Estimated by a model fitted to DFT

| compound | space group | case | functional | remark | result |
|---|---|---|---|---|---|
| monoclinic HfO2 | P21/c | one Lu atom in place of a host Hf atom as a nearest neighbour of an interstitial Ni atom | estimated HSE06 | shallow levels aren't counted | position of the -2/-3 level above the VBM 5.66 eV |
| α-Al2O3 | - | La_Al substitutional defect and a single Li atom replacing Al on neighbouring sites | surrogate HSE06 | shallow levels aren't counted | -1/-2 ionization level above the VBM 2.11 eV |
| zinc-blende SiC | - | Mg_Si-H_i pair | ML-estimated HSE06 | shallow levels aren't counted | transition level above valence band (0/-1) 0.59 eV |
| cubic BN | - | complex of carbon substituting for boron and an iron interstitial | ML-HSE06 | shallow levels aren't counted | E(+1/0) − E_VBM 3.96 eV |
| alpha-quartz GeO2 | P3121 | Mn on Ge's site next to interstitial vanadium (V, which isn't a vacancy) | ML-predicted HSE06 hybrid DFT | shallow levels aren't counted | transition level above valence band (0/-1) 5.44 eV |
| β-Si3N4 | - | Nb at a site normally held by Si immediately neighbouring Ti on the Si sublattice | ML-predicted HSE06 | shallow levels aren't counted | location of ε(0/-1) above the valence band edge 3.56 eV |
| c-BAs | - | C atom occupying a B site paired with substitutional Ti on the B sublattice | estimated HSE06 | shallow levels aren't counted | +2/+1 charge-state transition energy above the VBM 0.54 eV |
| tetragonal SrTiO3 | - | complex of iron on the titanium site and a vacant titanium site | surrogate HSE06 | shallow levels aren't counted | energy of the +1/0 transition above the valence band top 0.87 eV |
| cubic CaF2 | - | Y_Ca-Cl_i pair | ML-estimated HSE06 | shallow levels aren't counted | 0/-2 level, VBM-referenced 9.15 eV |
| wurtzite ZnO | - | Ag_Zn-C_O complex | surrogate HSE06 | shallow levels aren't counted | ε(0/-1) − E_V 1.89 eV |
| β-Ga2O3 | - | Mn_i defect and Ti on the Ga sublattice side by side | ML-HSE06 | shallow levels aren't counted | +1/0 level, VBM-referenced 3.52 eV |
| zinc-blende InP | F-43m | Mo occupying one In site as a nearest neighbour of Ga occupying one In site | estimated HSE06 | shallow levels aren't counted | (+1/0) level measured from the valence band maximum 1.13 eV |
| wurtzite GaN | - | S at a N site next to an extra, interstitial Be atom | ML-predicted HSE06 | shallow levels aren't counted | ε(+3/+1) referenced to the valence band edge 2.82 eV |
| HfZrO4 | Pc | nearest-neighbour pair of a single Ag atom replacing Hf and the Ag_Hf substitutional defect, an ordered alloy | ML-predicted HSE06 | shallow levels aren't counted | thermodynamic +1/0 level above the valence band 0.47 eV |
| monoclinic ZrO2 | - | F_i-N_i pair | ML-predicted HSE06 | shallow levels aren't counted | transition level above valence band (+2/+1) 1.46 eV |
| anatase TiO2 | - | 1NN complex of a single Al atom replacing Ti with Hf at a site normally held by Ti | ML-HSE06 | shallow levels aren't counted | transition level above valence band (+1/0) 0.7 eV |
| wurtzite AlN | P63mc | Cl_N-Fe_Al complex | ML-HSE06 | shallow levels aren't counted | +1/0 ionization level above the VBM 5.13 eV |
| c-In2O3 | - | substitutional gallium on the indium sublattice beside an arsenic atom occupying an oxygen site | ML-predicted HSE06 | shallow levels aren't counted | E(+3/+1) − E_VBM 1.75 eV |
| diamond cubic Si | - | complex of a Pt atom occupying a Si site and a Cu interstitial | ML-HSE06 | shallow levels aren't counted | ε(+1/0) above the valence band maximum 0.47 eV |
| zinc-blende GaAs | - | complex of gallium at an arsenic site and titanium in place of one gallium atom | estimated HSE06 | shallow levels aren't counted | thermodynamic charge transition level (0/-1) from the valence band 0.45 eV |
| C | Fd-3m | beryllium replacing a carbon atom next to a beryllium atom occupying a carbon site | estimated HSE06 | shallow levels aren't counted | transition level for 0/-1 relative to the VBM 1.9 eV |
| wurtzite BeO | P63mc | indium on the beryllium site paired with phosphorus on the beryllium site | surrogate HSE06 | shallow levels aren't counted | transition level for -2/-4 relative to the VBM 8.85 eV |
| InGaZnO4 | P2/m | K_Ga-Ta_Zn pair, an ordered alloy | ML-estimated HSE06 | shallow levels aren't counted | position of the +3/+2 level above the VBM 0.22 eV |
| germanium | - | single Co interstitial immediately neighbouring the Mn_i defect | ML-HSE06 | shallow levels aren't counted | transition level above valence band (+2/+1) 0.35 eV |
| rhombohedral perovskite LaAlO3 | - | Li in place of one La atom beside Cd in place of one Al atom | ML-estimated HSE06 | shallow levels aren't counted | (+1/0) level measured from the valence band maximum 0.44 eV |
| zinc-blende AlAs | - | V_Al vacancy next to a Cu interstitial | ML-predicted HSE06 | shallow levels aren't counted | position of the -1/-2 level above the VBM 0.93 eV |
| SiGe, ordered as zinc blende (the real alloy is random) | - | extra, interstitial potassium atom beside interstitial hydrogen | ML-estimated HSE06 | shallow levels aren't counted | transition level for +2/0 relative to the VBM 0.08 eV |
| hafnon, HfSiO4 | - | complex of an empty Si lattice site and Ta substituting for Si at nearest-neighbour separation | estimated HSE06 | shallow levels aren't counted | -3/-4 charge-state transition energy above the VBM 6.73 eV |
| B1 MgO | - | Sn on Mg's site next to interstitial F | ML-estimated HSE06 | shallow levels aren't counted | ε(+1/-1) − E_V 4.86 eV |
| bulk 2H-WSe2 | - | C occupying one Se site as a nearest neighbour of the V_Se defect | surrogate HSE06 | shallow levels aren't counted | thermodynamic charge transition level (0/-1) from the valence band 0.84 eV |
| alpha-quartz SiO2 | P3221 | O interstitial immediately neighbouring C substituting for O | surrogate HSE06 | shallow levels aren't counted | transition level above valence band (-1/-2) 6.69 eV |
| bixbyite Y2O3 | - | Ge occupying one Y site and Sb at a site normally held by Y on neighbouring sites | estimated HSE06 | shallow levels aren't counted | +3/+1 level, VBM-referenced 2.96 eV |